Machine-learning estimates for materials that may not exist (not simulated directly)

Formula & Symmetry & Method & Remark & Result \\
\hline
film of La0.9Be0.1O1.45 on GaN & - & ML-r2SCAN with hybrid band edges & a learned potential made the glass; this method failed a lab check & conduction-band edge of La0.9Be0.1O1.45 above that of GaN 1.75 eV \\
La3Ge & P63/mmc, #194 & ML-r2SCAN, from the Fermi surface & - & mean plasma energy ħω_p 2.90 eV \\
HfTa(PO4)3 & Cc & ML-r²SCAN & - & high-frequency dielectric constant 2.94 \\
Pnma Ni2Ge(101) on P63mc AlN(10-10) & - & ML-r2SCAN+rVV10 with HSE06 band edges & this method failed a lab check & Schottky barrier height for electrons 3.04 eV \\